ML estimates for real and hypothetical materials (not first-principles results)

According to ML-r²SCAN, the (021) face of Ac3Nd3Ge2N4 (Pmm2) has a work function φ of 2.49 eV.
According to ML-r²SCAN, the (10-11) surface of CeC2 (P6/mmm) has a work function φ of 2.69 eV.
At the ML-r²SCAN level, the (011) face of Ti3NbAl2InFe (P-1) shows a work function φ of 4.12 eV.
At the ML-r²SCAN level, the (010) surface of Sr3LaAl15Ni3 (Pmn21) shows a work function φ of 3.66 eV.